Estimates, from a fitted model

# ML-estimated bandgap [eV]; ML-estimated θ_D [K]; ML-estimated volume per atom [Å³]; ML-estimated static dielectric constant; ML-estimated melting point T_m [K]
Ge0.14Te0.2Pb0.86Se0.8 0.27 173 29.1 240 1100
ErVS4 1.47 265 21.6 12 1500
MgSrMo2O6 0.85 543 11.56 16 1700
Na3In0.9Ga0.1As2 1.03 242 25.0 15 1000
Sn0.91Co0.09O2 3.54 533 11.69 13 1900
Li5InS4 3.60 373 18.17 9 1300
Mn0.1Cu0.9AlBr4 4.29 153 29.5 5.1 590
K0.04Na0.96SbP2S6 2.50 212 23.6 14 740
GdGeF5 6.22 299 13.88 11 890
Al2GePbSe6 2.03 198 25.8 18 1100
Si0.05B0.95 1.98 1189 7.82 12 2000
FeSF6 3.75 247 14.20 5.0 470
Mg0.75Ba0.25GeP2 1.91 360 22.7 13 1300
Co2.82Al0.18O4 1.66 553 9.30 12 1800
Ni0.08Mg0.92Ta2O6 4.16 521 11.33 30 2100
H20Pt0.3Pd0.7C6N2O9 3.26 305 8.70 4.2 410
Cd(HSe)2 2.75 160 20.6 8 660
NbI4F 1.18 120 34.3 9 610
GaSe0.58Te0.42 (P63/mmc) 1.69 196 26.5 10 1100
LiMgSb0.08As0.92 1.36 416 20.3 13 1500
Ba0.9Sr0.1NdBiO4 3.05 284 17.14 41 1600
CsCoS2 1.22 204 27.1 9 1200
Ge4Sb4Ir (P1) 0.55 285 23.6 29 1000
La3SmS3Br3Cl3 3.38 218 26.7 14 1200
K2AgSbSe4 1.61 155 29.9 11 810
KZnPS4 3.55 240 24.7 7.6 950
NaMnO4 (sodium manganate(VII)) 2.01 287 14.11 7.4 620
PBr2 3.05 136 31.4 5.9 370
Sb5PbS12 1.53 209 24.3 64 810
BaMn2TeS8 1.83 241 23.6 14 1000
YGaTe3 0.84 180 32.1 14 1200
SrCuSn2O6 (Cmmm) 2.44 439 12.40 13 1800